Predictions of a model fitted to DFT for known or invented materials (not calculations).

compound & symmetry & system & theory & remark & result \\
\hline
triclinic As$_{2}$CaO$_{7}$Ti & P1, triclinic & - & ML-r2SCAN & - & ε$_{s}$ 14 \\
orthorhombic Cs$_{3}$I$_{5}$Zn & Pnma, orthorhombic & - & ML-r2SCAN+rVV10 & - & CBM effective mass 0.5 m_0 \\
amorphous SiO2/HfO2 with an oxide layer of 75% Cs and 25% Be & - & - & ML-r2SCAN & a learned potential made the glass; this method failed a lab check; the HfO2 is largely crystalline & shift in threshold voltage -1.91 V \\
tetragonal AgCsSn$_{3}$ & I4mm, tetragonal & - & ML-r2SCAN & - & electron-phonon resistivity at 300 K 23 micro-ohm cm \\
amorphous Ge38As11Se51 & - & - & ML-r2SCAN+D3 & a learned potential made the glass & estimated E$_{g}$ excluding tail states 1.5 eV \\
WZr on top of ZrO$_{2}$ & - & - & ML-r2SCAN & a learned potential made the glass & work of separation W$_{sep}$ without relaxation 3.8 J/m^2 \\
Ta$_{2}$Se$_{3}$(10$\bar{1}$) deposited on NdCuS$_{2}$(110) & - & - & ML-r2SCAN+rVV10 with HSE06 band edges & this method failed a lab check; 4f levels left out & electron Schottky barrier 1.2 eV \\
La2Ga2Sn & Cmcm & (110) surface & ML-r2SCAN & - & vacuum work function 3.1 eV \\
CaPt3Cu2 & P6/mmm & - & ML-r2SCAN & - & B$_{0}$ 159 GPa \\
monoclinic strontium thiocyanate (Sr(SCN)$_{2}$) & C2/c, monoclinic & H$_{\mathrm{i}}$ defect & ML-HSE06 & further charges may be stable & (0/-) level relative to the valence band maximum 2.7 eV \\
BaSrLaAlSe5 & Fmmm & (001) surface & ML-r2SCAN & - & surface energy γ 0.5 J/m^2 \\
amorphous Zn85In8Ge7 oxide & - & - & ML-r2SCAN+rVV10 & a learned potential made the glass & modulus of elasticity 90 GPa \\
VB$_{2}$(10$\bar{1}$1)/ZrPtGe(100) & - & - & ML-r2SCAN+rVV10 & this method failed a lab check & W$_{sep}$ 3.4 J/m^2 \\
TaI2Cl2 & Immm & O on Cl's site & ML-r2SCAN+rVV10 with HSE06 band edges & further charges may be stable & (0/-) level relative to the valence band maximum 1.2 eV \\
Sc3In on AlN(0001) & - & - & ML-r2SCAN with HSE06 band edges & this method failed a lab check & electron Schottky barrier 2.8 eV \\
monoclinic AsO$_{24}$Rb$_{2}$Si$_{8}$TaZn$_{2}$ & C2, monoclinic & - & ML-r2SCAN & - & CBM effective mass 1.1 m_0 \\
TaMoN(001) deposited on Bi$_{2}$O$_{2}$Se(103) & - & - & ML-r2SCAN+rVV10 with HSE06 band edges & this method failed a lab check & electron Schottky barrier -0.7 eV \\
AgCd2GaSe4 & Cm & - & ML-r2SCAN+rVV10 & - & estimated VBM–CBM gap 0.1 eV \\
orthorhombic Ni$_{4}$SrTm & Pbam, orthorhombic & - & ML-r2SCAN & - & shear modulus of elasticity 43 GPa \\
LiNbO$_{2}$(0001)/BiTi$_{8}$O$_{7}$(010) & - & - & ML-r2SCAN+rVV10 & this method failed a lab check & W$_{sep}$ 1.1 J/m^2 \\
Cu(001) on LiF(110) (rock salt structure) & - & - & ML-r2SCAN+rVV10 with HSE06 band edges & - & electron Schottky barrier 5.9 eV \\
trigonal Mg$_{6}$RuSr$_{2}$ & P$\bar{3}$m1, trigonal & - & ML-r2SCAN & - & formation energy 0.0 eV per atom \\
interface between Ir(111) and X1 oxyorthosilicate-structured La$_{2}$SiO$_{5}$(100) & - & - & ML-r2SCAN+rVV10 with HSE06 band edges & - & electron Schottky barrier 3.5 eV \\
rhombohedral Ge$_{15}$RuS$_{32}$ & R$\bar{3}$m, rhombohedral & (10$\bar{1}$1) surface plane & ML-r2SCAN & - & surface energy γ 0.3 J/m^2 \\